formula, space group, system, method, remark, result
amorphous Zr69Hf21Nb10 oxide, -, -, ML-r²SCAN with HSE06's shift, a learned potential made the glass; this method failed a lab check, predicted Tauc bandgap Eg 4.58 eV
Ge₂As₂Se₅, P3̄m1, "paired Ge-on-Se and Se-on-Ge antisites, charge: 0", ML-r²SCAN+rVV10, -, swap energy ΔE_swap for two nearby atoms 1.28 eV
tetragonal chalcocite (Cu₂S), -, Hᵢ, ML-r²SCAN with HSE06 band edges, further charges may be stable, (-/0) acceptor level above the valence band 1.11 eV
"R-3m Bi2Te2Se(0001) on P-3m1 BaMg2Sb2(0001), fit 2", -, -, ML-r²SCAN+rVV10 with HSE06 band edges, -, Ev(film) - Ev(substrate) -0.99 eV